| Formula | Symmetry | Functional | Remark | Result |
|---|---|---|---|---|
| tetragonal Rh₄PtP₂ | P4₂/mnm | ML-r2SCAN meta-GGA | - | C66 119 GPa |
| SrNiPtTi5 | Imm2 | ML-r2SCAN meta-GGA | - | DOS at E_F 0.7 per eV per atom |
| monoclinic Ag₆ZrSc | C2/m | ML-r2SCAN meta-GGA | - | Im ε_inter at ħω = 0.5 eV 63 |
| orthorhombic Rh₂ZrY₂ | Immm | ML-r2SCAN meta-GGA | - | N(E_F) with SOC 0.8 per eV per atom |
| orthorhombic Ga₂Pd₅Sm | Immm | ML-r2SCAN meta-GGA | - | Im ε_inter at ħω = 1 eV 33 |
| monoclinic Na₂B₂GeS₆ | Cc | ML-r2SCAN+rVV10 shifted to the HSE06 gap | - | estimated energy difference ΔE (absorption onset minus band gap) 0.19 eV |
| La8Ni3B8Ir7Pd4 | R-3m | ML-r2SCAN meta-GGA | - | L* (CIELAB colour) 76 |
| amorphous Si₀.₁₇Sb₀.₀₈Te₀.₇₅ | - | ML-r2SCAN+rVV10 | a learned potential made the glass | average nearest-neighbor bond length 2.68 Å |